Approximate values from a learned model.

- LaYO3/YScO3, strained to CaZr0.75Ti0.25O3 (001): an ML model of a dielectric-dependent hybrid with spin–orbit coupling (remark: this method failed a lab check) valence band step from the second layer to the first layer -0.1 eV
- KNbO3/SrTi0.25Ge0.75O3 on LaInO3(001): an ML model of a dielectric-dependent hybrid with spin–orbit coupling (remark: this method failed a lab check) valence band step from the second layer to the first layer -0.1 eV
- BaHf0.25Sn0.75O3/LaLuO3 on BaSnO3(001): an ML model of a dielectric-dependent hybrid with spin–orbit coupling (remark: this method failed a lab check) valence band step from the second layer to the first layer -0.9 eV
- SrTi0.25Hf0.75O3/Ba0.5Pb0.5Zr0.5Ge0.5O3, strained to SrSnO3 (001): an ML model of a dielectric-dependent hybrid with spin–orbit coupling (remark: this method failed a lab check) valence band step from the second layer to the first layer -0.7 eV
- β-Ga1.75In0.25O3/β-AlGa0.5In0.5O3, strained to β-Al1.25In0.5Ga0.25O3 (−201): an ML model of a dielectric-dependent hybrid with spin–orbit coupling (remark: this method failed a lab check) valence band step from the second layer to the first layer -0.1 eV
- Pb0.5Ca0.5HfO3/KTaO3, strained to Ba0.5Pb0.5SnO3 (001): an ML model of a dielectric-dependent hybrid with spin–orbit coupling (remark: this method failed a lab check) valence band step from the second layer to the first layer 0.8 eV
- Ba0.5Pb0.5Sn0.5Ti0.5O3/PbTiO3, strained to NaTa0.25Nb0.75O3 (001): an ML model of a dielectric-dependent hybrid with spin–orbit coupling (remark: this method failed a lab check) valence band step from the second layer to the first layer -0.7 eV
- β-Al0.5In0.25Ga1.25O3/β-Ga1.5Al0.5O3, strained to β-AlGaO3 (−201): an ML model of a dielectric-dependent hybrid with spin–orbit coupling (remark: this method failed a lab check) valence band step from the second layer to the first layer 0.2 eV